Estimates, from a fitted model

Columns: ML-estimated Poisson's ratio; ML-estimated linear thermal expansion coefficient [10⁻⁶/K]; ML-estimated highest phonon frequency [cm⁻¹]; ML-estimated enthalpy of formation [eV/at.]; ML-estimated average atomic volume [Å³/atom]
HfSr$_2$O$_4$ 0.26 9.4 681 -3.5 14.94
LaEu2NbO7 0.28 8.3 779 -3.5 14.08
GaTa 0.29 8.5 268 -0.29 16.27
Fe$_3$C$_2$ 0.28 10.0 759 0.06 9.00
Cr$_2$S$_5$ 0.22 11.3 485 -0.69 17.10
Al2CoYb2O7 0.29 6.8 768 -3.2 10.93
Pr$_3$Mg$_7$ 0.27 16.7 244 -0.15 27.0
GdYbSe$_3$ 0.28 12.3 203 -2.0 25.6
H$_6$C$_8$ClO 0.34 31.5 3347 -0.08 10.58
Ge$_2$CS 0.24 11.1 879 0.01 18.19
V$_2$ZrO 0.31 8.9 487 -1.4 13.31
Pt$_9$Fe$_2$Mn 0.33 10.3 215 -0.26 14.63
Zr$_3$Ti$_2$Cr$_{0.4}$Mo$_{2.6}$C$_2$ 0.30 6.7 589 -0.46 15.75
BaZr6H6N4 0.25 9.1 1090 -1.2 12.19
TiNb$_4$CAl$_4$ (Fm$\bar{3}$m, no. 225) 0.22 8.4 642 -0.52 15.48
CrTe$_2$O$_5$ 0.25 10.6 808 -1.5 14.84